Machine-learning estimates for possibly hypothetical materials (not first-principles results):

[ML-r²SCAN+rVV10 with HSE06 band edges] Sr3SiO [Pnma], silicon-site iron (remark: further charges may be stable): (+1/0) charge transition level above the VBM = 0.21 eV
[ML-r2SCAN] Y4Si3Ge3SbPt8 [Pnma]: predicted VBM–CBM gap = 0.00 eV